Machine-learning estimates

Calculations on Pnma SrZrO3(010) on P42/mnm SnO2(101) with ML-r2SCAN+rVV10 with HSE06 band edges yield an Ev(SrZrO3) - Ev(SnO2) of 0.1 eV. With ML-DFT (r2SCAN), we obtain for BaCaSn3 (space group P42/nnm) a Drude plasma frequency of 3.0 eV. Calculations on Pnma PrScO3(001) on Fm-3m SrTe(100) with ML-r2SCAN+rVV10 with HSE06 band edges (remark: 4f levels left out) yield an Ev(PrScO3) - Ev(SrTe) of -2.2 eV. With ML-r2SCAN+rVV10, we obtain for monolayer ZrS2 supported on PtTe a work of adhesion W_adh for rigid separation of 0.3 J/m^2. With ML-r2SCAN+rVV10 with HSE06 band edges, we obtain for P63/mmc WS2(0001) on I-42m Zr3GeO8(001) an Ev(WS2) - Ev(Zr3GeO8) of 3.3 eV. With ML-DFT (r2SCAN), we obtain for amorphous ZnO–WO3–SiO2 (51 mol% ZnO, 32 mol% WO3, 17 mol% SiO2) (remark: a learned potential made the glass) a zero-frequency dielectric constant of 10. With ML-r2SCAN+rVV10, we obtain for Bi(0001) on BaWO4(101) (scheelite type) (remark: this method failed a lab check) an ideal work of separation of 0.2 J/m^2. Calculations on monolayer MoSi2N4 supported on HfSiS with ML-r2SCAN+rVV10 with HSE06 band edges (remark: this method failed a lab check) yield an electron injection barrier of 1.2 eV. Calculations on NbAl3Fe6O15 (space group P-1) with ML-DFT (r2SCAN) yield a B0 of 208 GPa. With ML-r2SCAN with HSE06 band edges, we obtain for PdSb2 deposited on Ge(100) (remark: this method failed a lab check) an electron injection barrier of 0.7 eV. Calculations on Fe3ZnC (space group R-3m) with ML-r2SCAN, quasi-harmonic to first order yield a r2SCAN-calculated average linear thermal expansivity at T = 300 K of 11 ppm/°C. With ML-DFT (r2SCAN), we obtain for KAuSi2I6(100) surface (space group Pa-3) a VBM depth below vacuum of 6.3 eV. With ML-r2SCAN with hybrid band edges, we obtain for a film of HfMgO3 on InSb (remark: a learned potential made the glass; this method failed a lab check) a CBO (HfMgO3 relative to InSb) of 3.3 eV. With ML-DFT (r2SCAN), we obtain for Be2Sn2AsIn3 (space group C2) (at a temperature of 300 K) a κ_lat without phonon-isotope scattering of 9 W/m·K. With ML-DFT (r2SCAN), we obtain for amorphous Ta0.53Si0.31La0.16O1.7N0.32 (remark: a learned potential made the glass) a formation energy of -2.7 eV atom⁻¹. With ML-DFT (r2SCAN), we obtain for Gd2AlGaTe2O12 (space group P1) a high-frequency dielectric constant ε∞ (r2SCAN) of 3.8.